Values estimated by a neural network

## tetragonal Li1 Sn1 (I41/amd)
ML-r²SCAN results
elastic constant (C66): 23.5 GPa

## rhombohedral MgTiO3 (0001)/rhombohedral RbHoSe2 (0001)
ML-r2SCAN+rVV10 with HSE06 band edges results
remark: 4f levels left out
conduction offset (film less substrate): -0.22 eV

## Li11AgF12 (Pmmm)
ML-r²SCAN results
distance to the next conduction band: 2.84 eV

## cubic Mo1 Pd25 Sn6 (Pm-3m)
ML-r²SCAN results
longitudinal sound speed: 4.75 km/s